Machine-learning estimates, not calculations

monoclinic hafnium(IV) oxide (space group P2_1/c), pair made of a Lu atom occupying a Hf lattice site and a B atom occupying a Hf lattice site by ML-predicted HSE06 hybrid DFT (remark: shallow levels aren't counted) -> transition level above valence band (+1/0) 0.56 eV